These calculated values have been blurred a little, so none is exact

At the approximate DFT-HSE06 level, Sn on Hf's site next to a vacancy of Hf in monoclinic HfO2 (P21/c) (remark: the host may rearrange around Sn_Hf–v_Hf(-1); Sn_Hf–v_Hf can rearrange into a lower defect; the host may rearrange around v_Hf(-1)) shows a binding energy E_b for Sn_Hf (q = 0) + V_Hf (q = -1) ⇌ (Sn_Hf–V_Hf) (q = -1) (isolated defects minus complex) of 0.23 eV. At the approximate DFT-HSE06 level, a pair made of H at an interstitial site and a vacancy on the O sublattice (H_i–V_O) in zircon-type hafnium orthosilicate shows a binding energy E_b for Fermi level at the valence band maximum (isolated defects minus complex) of -0.09 eV. At the approximate DFT-HSE06 level, a pair made of O at an interstitial site and O at an interstitial site (O_i–O_i) in diamond cubic silicon (Fd-3m) shows a binding energy E_b for Fermi level at the valence band maximum (isolated defects minus complex) of 0.94 eV. According to approximate DFT-HSE06, a pair made of a vacancy on the Al sublattice and Zn at the Al position (V_Al–Zn_Al) in α-aluminum oxide (remark: Zn_Al–v_Al(+2) can rearrange into a lower defect; Zn_Al–v_Al can rearrange into a lower defect; v_Al(+2) can rearrange into a lower defect; the host may rearrange around v_Al(+2); v_Al can rearrange into a lower defect) has a binding energy E_b for Zn_Al (q = 0) + V_Al (q = +2) ⇌ (Zn_Al–V_Al) (q = +2) (isolated defects minus complex) of -0.12 eV. According to approximate DFT-HSE06, a pair made of H at an interstitial site and N at the O position (H_i–N_O) in rocksalt magnesia has a binding energy E_b for neutral pair from neutral constituents (isolated defects minus complex) of 5.26 eV. At the approximate DFT-HSE06 level, a pair made of C at the O position and C at the O position (C_O–C_O) in HZO (HfZrO4) (Pc) (ordered mixed crystal) (remark: a level of C_O–C_O may be missing) shows a binding energy E_b for C_O (q = -2) + C_O (q = +2) ⇌ (C_O–C_O) (q = 0) (isolated defects minus complex) of 4.61 eV. According to approximate DFT-HSE06, a pair made of Ge at the Zr position and Ge at the Zr position (Ge_Zr–Ge_Zr) in monoclinic zirconium dioxide (P21/c) has a binding energy E_b for neutral pair from neutral constituents (isolated defects minus complex) of 0.74 eV. At the approximate DFT-HSE06 level, a pair made of Be at an interstitial site and As at the N position (Be_i–As_N) in wurtzite gallium(III) nitride (remark: the host may rearrange around As_N–Be_i(0)) shows a binding energy E_b for As_N (q = 0) + Be_i (q = +2) + 2 e⁻ ⇌ (As_N–Be_i) (q = 0) (isolated defects minus complex) of 0.15 eV. According to approximate DFT-HSE06, a pair made of Al at the Zn position and Ag at the Zn position (Al_Zn–Ag_Zn) in sphalerite (zinc sulphide) has a binding energy E_b for Ag_Zn (q = 0) + Al_Zn (q = +1) ⇌ (Ag_Zn–Al_Zn) (q = +1) (isolated defects minus complex) of 0.37 eV. At the approximate DFT-HSE06 level, a pair made of a vacancy on the Si sublattice and Ti at the Si position (V_Si–Ti_Si) in 4H-silicon carbide (remark: Ti_Si–v_Si(-4) may not be converged; Ti_Si–v_Si can rearrange into a lower defect; v_Si can rearrange into a lower defect) shows a binding energy E_b for Ti_Si (q = -1) + V_Si (q = -3) ⇌ (Ti_Si–V_Si) (q = -4) (isolated defects minus complex) of 1.11 eV. At the approximate DFT-HSE06 level, a pair made of a vacancy on the N sublattice and a B antisite on the N site (V_N–B_N) in hexagonal boron nitride (remark: B_N–v_N(-1) has rearranged away from the named sites) shows a binding energy E_b for B_N (q = -1) + V_N (q = 0) ⇌ (B_N–V_N) (q = -1) (isolated defects minus complex) of 1.52 eV. At the approximate DFT-HSE06 level, a pair made of a vacancy on the O sublattice and Fe at the Ti position (V_O–Fe_Ti) in antiferrodistortive STO (remark: sensitive to the host's soft mode; the perfect host can distort, which the reference lacks) shows a binding energy E_b for Fe_Ti (q = -1) + V_O (q = +2) ⇌ (Fe_Ti–V_O) (q = +1) (isolated defects minus complex) of 0.42 eV.